| compound | symmetry | theory | heat of formation [eV/atom] |
|---|---|---|---|
| BaFeNiP<sub>2</sub> | I-4m2, tetragonal | ML-r2SCAN | -0.87 |